Machine-learning estimates, not calculations

We ran estimated r²SCAN+rVV10 on face-centered cubic Ni(100) on orthorhombic CsCuO(010) (remark: this method failed a lab check: work of separation) and found that its work of separation per unit area is 0.58 J m-2.